Surrogate-model predictions

* P42/mnm IrO2(100) on I4/mcm Ir3Si(101): ML-predicted r2SCAN+rVV10 interface separation energy 2.8 J/m^2